RbCa₂PuBr₈ in P4 was studied in ML-r2SCAN+rVV10, where its mean electron mass equals 34 m_e. Within ML-r2SCAN+rVV10, Cd₃SeO₂ in Fdd2 is found to have a mean electron mass of 0.093 m_e. Zn₃SiTe₂F₆ in P3̄m1 was studied in ML-r2SCAN+rVV10, where its mean electron mass equals 0.44 m_e. Within ML-DFT-r2SCAN, AgCuNbO₄ in Pnma is found to have a mean electron mass of 7.0 m_e. C₆Cu₁₁Cl₃O₆ in P1̄ was studied in ML-r2SCAN+rVV10, where its mean electron mass equals 2.37 m_e. Sr4GeSeI2 in P2/m was studied in ML-r2SCAN+rVV10, where its mean electron mass equals 0.37 m_e. C₉H₁₁N₃O₄ in P6₃/mmc was studied in ML-r2SCAN+rVV10, where its mean electron mass equals 6.0 m_e. Within ML-r2SCAN+U, KHoPbO₄ in P6₃/mmc is found to have a mean electron mass of 0.46 m_e. Ba2ThGeO6 in Fm-3m was studied in ML-DFT-r2SCAN, where its mean electron mass equals 0.69 m_e. KAsTeO₆ in P3̄1c was studied in ML-DFT-r2SCAN, where its mean electron mass equals 0.57 m_e. Ba₈HfTiN₈ in P3̄ was studied in ML-DFT-r2SCAN, where its mean electron mass equals 0.75 m_e. Within ML-r2SCAN+rVV10, AlSe2BrCl in P-1 is found to have a mean electron mass of 1.38 m_e. LiBeN in P2₁/c was studied in ML-DFT-r2SCAN, where its mean electron mass equals 0.57 m_e. Na₂BeLa₂O₅ in C2/c was studied in ML-DFT-r2SCAN, where its mean electron mass equals 1.26 m_e. MgSnP₂O₇ in P1̄ was studied in ML-DFT-r2SCAN, where its mean electron mass equals 1.61 m_e. Within ML-r2SCAN+rVV10, Ti2O3(SO4) in I4/mcm is found to have a mean electron mass of 1.58 m_e. Within ML-DFT-r2SCAN, AlInTeS in P3121 is found to have a mean electron mass of 0.51 m_e. Within ML-DFT-r2SCAN, BaVO₂(AsO₄) in P2₁/c is found to have a mean electron mass of 11.1 m_e. BaHgZnF₆ in P312 was studied in ML-DFT-r2SCAN, where its mean electron mass equals 0.69 m_e. Within ML-DFT-r2SCAN, Y₂ZrO₅ in Pnma is found to have a mean electron mass of 0.93 m_e. Within ML-r2SCAN+rVV10, Cs₂PbBr₃Cl in Immm is found to have a mean electron mass of 0.33 m_e. Pb₂HfReO₆ in R3m was studied in ML-DFT-r2SCAN, where its mean electron mass equals 0.62 m_e. Within ML-r2SCAN+rVV10, Li₃CeBi₂Se₆ in C2/m is found to have a mean electron mass of 0.95 m_e. Within ML-DFT-r2SCAN, Tb₃GaS₆ in Cmc2₁ is found to have a mean electron mass of 0.85 m_e. CaAg₆F₁₂ in P1 was studied in ML-DFT-r2SCAN, where its mean electron mass equals 6.2 m_e. Within ML-HSE06 with spin-orbit coupling where it matters, over all directions, CaPt₄P₆ in R3̄ is found to have a mean electron mass of 0.37 m_e. Within ML-DFT-r2SCAN, Na₂Sr₇Al₆F₃₄ in C2/m is found to have a mean electron mass of 0.57 m_e. Within ML-DFT-r2SCAN, BaPr₂NiMo₂O₁₁ in P3̄m1 is found to have a mean electron mass of 3.1 m_e. SbAsO₄ in P3₁12 was studied in ML-DFT-r2SCAN, where its mean electron mass equals 1.06 m_e. Within ML-DFT-r2SCAN, Mg₂HgO₃ in Pmmn is found to have a mean electron mass of 0.33 m_e. AlNi₃O₈ in C2 was studied in ML-r2SCAN+U, where its mean electron mass equals 3.6 m_e. Be2AsBr in Pmma was studied in ML-r2SCAN+rVV10, where its mean electron mass equals 0.40 m_e.